crystal & space group & case & theory & result \\
\hline
Ca4Ni3Ga16 & Cmc21 & - & ML-r2SCAN & electrical resistivity times electron mean free path (ρ·λ) for transport along the best axis 16.8 ×10⁻¹⁶ Ω m² \\
Ga$_{3}$Sm$_{5}$ & No. 140 & - & ML-r2SCAN & cell volume per atom 26.9 A^3/atom \\
NiY$_{7}$BC$_{2}$ & No. 12 & - & ML-r2SCAN & reflectivity at 650 nm 43.6 % \\
Ge$_{2}$MgI$_{6}$ & No. 12 & - & ML-r2SCAN shifted to the HSE06 gap + spin-orbit coupling & energy at which direct absorption first reaches 1 per micrometre 2.69 eV \\
Ti$_{3}$Sc$_{4}$O$_{12}$ & No. 1 & - & ML-r2SCAN & vibrational free energy F$_{vib}$ at T = 200 K 63.5 meV/atom \\
Pb$_{5}$As$_{3}$O$_{12}$I & No. 176 & - & ML-r2SCAN shifted to the HSE06 gap & real refractive index (589 nm) 2.22 \\
WInBa$_{2}$O$_{6}$ & No. 2 & - & ML-r2SCAN+U and HSE06 & frequency of the most intense IR-active phonon 518 1/cm \\
FeNa$_{6}$Se$_{4}$ & No. 186 & - & ML-r2SCAN shifted to the HSE06 gap & n (E ∥ c, λ = 589 nm) 2.11 \\
C$_{18}$H$_{11}$N$_{3}$O$_{2}$ & No. 1 & - & ML-r2SCAN+rVV10 shifted to the HSE06 gap & n (E ∥ c, λ = 589 nm) 1.97 \\
CsRbMo3O10 & P-1 & (001) surface, from the bulk band edges & ML-r2SCAN & electron affinity (EA) 2.93 eV \\
Na$_{2}$OF & No. 164 & - & ML-r2SCAN & theoretical density 2.68 g/cm3 \\
NiSc$_{4}$Ge$_{8}$ & No. 25 & - & ML-r2SCAN & bulk modulus under hydrostatic loading 90 GPa \\